Neither calculated nor measured, every value below is a machine-learned model's estimate of what the named method would find. Some random noise has been added.

Question: For the Mo-Bi pair (Mo_i–Bi_Mo) in 2H-MoS2, what is the binding energy of the complex (energy released on pairing) for neutral defects in ML-predicted DFT-HSE06? Answer: 1.8 eV.
With the ML-predicted DFT-HSE06 functional, the binding energy (positive if they attract) (between neutral defects) for the vacancy–Mn complex (V<sub>La</sub>–Mn<sub>La</sub>) in hexagonal lanthanum(III) oxide (P-3m1) works out to 1.3 eV.
Evaluating the complex binding energy (isolated defects minus complex) for neutral defects for the vacancy–Nb complex (VSb–NbGa) in zinc-blende GaSb with ML-predicted DFT-HSE06 gives 1.7 eV.
Question: For a nearest-neighbor F_i–Cu_W pair in 2H-WSe2, what is the E_bind (neutral pair from neutral constituents, isolated defects minus complex) in ML-predicted DFT-HSE06? Answer: 0.6 eV.
Note that the ML-predicted DFT-HSE06 pairing energy (neutral defects, positive = bound) for the Hf_i–F_C center in 4H-silicon carbide is about 3.53 eV.
If ML-predicted DFT-HSE06 is used for a Ta–Hf defect pair (Taᵢ–Hfᵢ) in cubic BAs, the resulting Eb (neutral pair from neutral constituents, isolated defects minus complex) is 1.71 eV.
Q: What is the ML-predicted DFT-HSE06 binding energy of the complex for neutral pair from neutral constituents (positive = bound) for a scandium interstitial complexed with a substitutional lanthanum impurity at the germanium site in α-quartz germanium dioxide (P3_121)? A: 6.7 eV.
The ML-predicted DFT-HSE06 value of the E_bind (neutral defects, positive = bound) for Cr on Ce's site next to interstitial Ru in ceria (CeO2) (Fm-3m) is about 3.3 eV.
Next is Si replacing O next to Nb at an interstitial site in monoclinic gallium(III) oxide, where ML-predicted DFT-HSE06 puts the association energy (energy cost of separating the pair) for neutral defects at 2.3 eV.
Method: ML-predicted DFT-HSE06; property: complex binding energy for neutral defects (positive if bound); structure: the aluminum-cobalt pair (Alᵢ–Co_B) in cubic AsB; value: 2.1 eV.
The short answer is that the ML-predicted DFT-HSE06 E<sub>bind</sub> (neutral defects, > 0 is attractive) for Ca on Ti's site next to interstitial Zn in rutile TiO2 (P42/mnm) is about 4.08 eV.
For the complex binding energy (energy released on pairing) for neutral defects of substitutional Sn on the Ti site paired with an Au interstitial in tetragonal strontium titanium oxide, ML-predicted DFT-HSE06 yields about 0.5 eV.
System: a zirconium–boron defect pair (Zr_Zn–B_i) in B4 zinc monoxide; functional: ML-predicted DFT-HSE06; binding energy (positive if they attract) (between neutral defects): about 0.5 eV.
For a system consisting of an empty W lattice site adjacent to Si at a site normally held by S in monolayer WS$_{2}$ (remark: all defects neutral), the ML-predicted DFT-HSE06 pair binding energy is 1.78 eV.
Question: For the (Ru_i–Mo_i) defect complex in α-tin(II) oxide, what is the binding energy (positive if they attract) (between neutral defects) in ML-predicted DFT-HSE06? Answer: 0.8 eV.
Density functional theory with ML-predicted DFT-HSE06 puts the association energy (neutral pair from neutral constituents, positive = bound) for a nearest-neighbor Moᵢ–Agᵢ pair in zinc blende GaAs (No. 216) at about 0.4 eV.
Note on the Na_i–Y_W complex in 2H-tungsten disulfide (P63/mmc): complex binding energy (positive if bound) for neutral defects with ML-predicted DFT-HSE06 is 1.5 eV.
